Learned estimates of DFT results

compound & symmetry & functional & bulk elastic modulus [GPa] \\
\hline
NaZr2O2 & R-3m & ML-r²SCAN & 108 \\